Estimated by a model fitted to DFT

With ML-HSE06, we obtain for the Lu_Al-Y_La pair in rhombohedral LaAlO3 (R-3c) a Fermi-level-dependent binding energy at the valence band's top of 0.16 eV.